Rough figures, taken from calculations and perturbed at random.

Modelling In_Si at the a-Ti₀.₅₀Si₀.₅₀/Si contact (plane 4, site 1, 4 Si neighbours, sample 11) with approximate r2SCAN (VASP, unrelaxed, k points: 4, spin orbit: False), one finds that the ΔΦ_Bn is 0.59 eV.
Checked the approximate HSE06 binding energy E_b (Fermi level at the valence band maximum, positive means attraction) for Al on Si's site next to S on O's site in alpha-quartz SiO2 (P3221) (remark: Al_Si–S_O(+3) may not be converged; S_O(+2) may not be converged; the host may rearrange around S_O(+2)) and got 4.1 eV.
In this work, the segregation energy from bulk In₀.₂₅Ga₀.₇₅N for O in place of N at the interface of In0.25Ga0.75N on GaN(0001) (2.85×10¹⁴ per cm²) at the approximate HSE06 level is about -0.04 eV.
Question: For P-doped a-Ni₀.₅₀(Si,Ge)0.50/Si₀.₅Ge₀.₅ contact sample 4 (dopant on Si site 1, plane 2, coordination: 3 Ge + 1 Si), what is the ΔE_seg (bulk reference) in approximate r2SCAN (Ansatz, unrelaxed, cells: 2, k points: 3)? Answer: about -0.92 eV.
Next is C substituting for Ge or Si at the interface between Si₀.₅Ge₀.₅ and the Ge(001) substrate (1.55 x 10^14 cm^-2) (remark: the alloy is an ordered stand-in), where approximate r2SCAN puts the segregation energy from bulk Si₀.₅Ge₀.₅ at about 0.0 eV.
Modelling the Ge/Si(001) heterojunction with S on an interfacial Ge or Si site (1.69 x 10^14 cm^-2) with approximate r2SCAN, one finds that the E_seg (from bulk Ge) is about -0.1 eV.
As for F on O's site next to Si on Y's site in cubic Y2O3 (Ia-3), the (2+/0) CTL below the CBM with approximate HSE06 comes out at about 1.2 eV.
[approximate r2SCAN (VASP, relaxed)] The ΔE_seg (bulk reference) for Se_Ge at the a-Ti₀.₅₀(Si,Ge)0.50/Si₀.₅Ge₀.₅ contact (plane 5, site 3, 1 Ge + 3 Si neighbours, sample 4) is -0.2 eV.
In the case of AgGaS₂(101) [I4̄2d] covered by InGaAs₂(001) [P4̄m2] [zincblende (100)], the conduction band offset (InGaAs₂ relative to AgGaS₂) from approximate r2SCAN+rVV10 with HSE06 band edges is -0.45 eV.
The entry for the F-Zn pair (F_O–Zn_Al) in α-alumina records the approximate HSE06 donor ionization energy (+/0) as about 7.81 eV.
If you need the conduction band offset (PbTiO₃ relative to ZnAs₂) for ZnAs₂(100) [P2₁/c] covered by PbTiO₃(100) [P4mm], approximate r2SCAN+rVV10 with HSE06 band edges gives about -0.27 eV.
Note that the approximate r2SCAN metastable (-/2-) CTL above the VBM for the Ti-O pair (Ti_Si–Oᵢ) in 4H-silicon carbide is 1.6 eV.
Within approximate HSE06, the metastable (2+/+) CTL above the VBM for the Si-Si pair (Si_La–Si_La) in A-type lanthanum oxide comes to 5.2 eV.
The table lists the approximate HSE06 (0/2-) CTL above the VBM for the Sn-Sn pair (Sn_Hf–Sn_Hf) in monoclinic hafnium oxide as about 4.8 eV.
The approximate r2SCAN value of the acceptor ionization energy (0/-) for the Mn-vacancy pair (Mn_Ga–V_Ga) in wurtzite gallium nitride is 1.4 eV.
The approximate r2SCAN+rVV10 unrelaxed work of adhesion for the Cu(111)/GaTe monolayer junction is about 1.12 J/m2.
